Learned estimates of DFT results for materials that may not exist (not simulated directly):

amorphous Si86Y9Sc5 oxynitride with 38% N was studied in ML-r2SCAN (remark: a learned potential made the glass), where its predicted bandgap energy with band tails included equals 3.3 eV.

Within ML-r²SCAN+D3, melt-quenched amorphous S-Ge-Se-Sb (13 at.% Ge, 11 at.% Se and 5 at.% Sb, balance S) (remark: a learned potential made the glass) is found to have a predicted electronic band gap ignoring tail states of 2.1 eV.

Within ML-r²SCAN+D3, melt-quenched amorphous S-Ge-Ga (34 at.% Ge and 11 at.% Ga, balance S) (remark: a learned potential made the glass) is found to have a predicted electronic band gap ignoring tail states of 1.9 eV.

melt-quenched amorphous Y23.5Si15O53.4N8 was studied in ML-HSE06 (remark: a learned potential made the glass), where its predicted bandgap energy with band tails included equals 4.7 eV.

Within ML-r2SCAN, melt-quenched amorphous yttrium lanthanum silicon oxide (Y0.63La0.21Si0.16O1.58) (remark: a learned potential made the glass) is found to have a predicted bandgap energy with band tails included of 4.2 eV.

Within ML-r2SCAN, melt-quenched amorphous Si19.4Sr16.3Ti4O54.9N5.4 (remark: a learned potential made the glass) is found to have a predicted bandgap energy with band tails included of 3.0 eV.

amorphous Ga78Sc11Ta11 oxynitride with 20% N was studied in ML-HSE06 (remark: a learned potential made the glass), where its predicted bandgap energy with band tails included equals 3.7 eV.

Within ML-HSE06, melt-quenched amorphous Se-Ga (18 at.% Ga, balance Se) (remark: a learned potential made the glass) is found to have a predicted electronic band gap ignoring tail states of 1.8 eV.

Within ML-HSE06, melt-quenched amorphous Te34Sr1.4O54.9N9.7 (remark: a learned potential made the glass) is found to have a predicted bandgap energy with band tails included of 3.0 eV.

Within ML-r2SCAN, amorphous Al48Sb45La7 oxynitride with 21% N (remark: a learned potential made the glass) is found to have a predicted bandgap energy with band tails included of 2.4 eV.

Within ML-r2SCAN, amorphous Al40Si31Sc29 oxide (remark: a learned potential made the glass) is found to have a predicted bandgap energy with band tails included of 4.3 eV.

melt-quenched amorphous Sc21.6Si19.2O36.1N23.1 was studied in ML-HSE06 (remark: a learned potential made the glass), where its predicted bandgap energy with band tails included equals 4.0 eV.